Approximate values: calculated results with some random noise added.

The approximate r2SCAN meta-GGA value of the upper bound on the migration barrier (in all three dimensions) for beryllium hopping between interstitial positions in rutile TiO2 (P42/mnm, tetragonal, +2 charge state) is 2.14 eV.
The approximate r2SCAN meta-GGA result for the upper bound on the migration barrier (in all three dimensions) of vanadium hopping between interstitial positions in 4H-SiC (P63mc, hexagonal, +2 charge state, unpaired electrons: 3) is about 3.7 eV.
Approximate r2SCAN meta-GGA | ruthenium hopping between interstitial positions in θ-Al2O3 (C2/m, monoclinic, +1 charge state, unpaired electrons: 1) | upper bound on the migration barrier (within the (2 0 -1) plane) | about 2.38 eV
Based on approximate r2SCAN meta-GGA, the upper bound on the migration barrier (in all three dimensions) for Br migration by the interstitial mechanism in HfO2 (Pca21, polar orthorhombic, charge -1) (remark: In r2SCAN a form with the displaced host atom further from the guest, or the host further rearranged, lies up to 0.3 eV below the lowest compact form) is estimated at 2.8 eV.
For palladium hopping between interstitial positions in orthorhombic YF3 (Pnma, orthorhombic, +2 charge state, unpaired electrons: 2) (remark: If the spin changes on the way, to 0 unpaired electrons, the barrier in HSE06 could be as low as 1.63 eV), approximate r2SCAN meta-GGA gives the upper bound on the migration barrier (in all three dimensions) as about 2.03 eV.
If you need the upper bound on the migration barrier (within the (0 0 1) plane) for bromine hopping between interstitial positions in ordered crystalline ZnGaInO4 (P2/m, monoclinic, -1 charge state) (remark: r2SCAN's barrier changed by -0.40 eV from the smaller supercell to the larger, so it may not be converged in the cell's size; In r2SCAN another form that isn't compact lies up to 0.2 eV below the one that the barrier counts from), approximate r2SCAN meta-GGA gives about 1.1 eV.
Property: upper bound on the migration barrier (in all three dimensions); system: hydrogen hopping between interstitial positions in monoclinic HfO2 (P21/c, monoclinic, +1 charge state); approximate r2SCAN meta-GGA value: about 1.25 eV.
Next is diffusion of hafnium-site titanium via hafnium vacancies in monoclinic HfO2 (P21/c, monoclinic, -4 charge state), where approximate r2SCAN meta-GGA puts the upper bound on the migration barrier (in all three dimensions) at 3.76 eV.
Applied to hydrogen hopping between interstitial positions in wurtzite BeO (P63mc, hexagonal, -1 charge state), approximate r2SCAN meta-GGA gives the upper bound on the migration barrier (in all three dimensions) as 1.61 eV.
Within the approximate r2SCAN meta-GGA approximation, the upper bound on the migration barrier (in all three dimensions) for F migration by the interstitial mechanism in SiC (P63mc, 4H, charge -1) takes the value 3.92 eV.
Property: upper bound on the migration barrier (in all three dimensions); system: chlorine hopping between interstitial positions in zircon-type ZrSiO4 (I41/amd, tetragonal, -1 charge state) (remark: In r2SCAN a form with the displaced host atom further from the guest, or the host further rearranged, lies up to 0.5 eV below the lowest compact form); approximate r2SCAN meta-GGA value: about 0.50 eV.
For nitrogen hopping between interstitial positions in β-Ga2O3 (C2/m, monoclinic, +3 charge state), the approximate r2SCAN meta-GGA upper bound on the migration barrier (within the (2 0 -1) plane) is 2.12 eV.
Evaluating the upper bound on the migration barrier (within the (2 0 -1) plane) for chlorine hopping between interstitial positions in θ-Al2O3 (C2/m, monoclinic, +1 charge state) with approximate r2SCAN meta-GGA gives 1.96 eV.
If approximate r2SCAN meta-GGA is used for gallium hopping between interstitial positions in rhombohedral YOF (R-3m, rhombohedral, +1 charge state), the resulting upper bound on the migration barrier (in all three dimensions) is 2.23 eV.
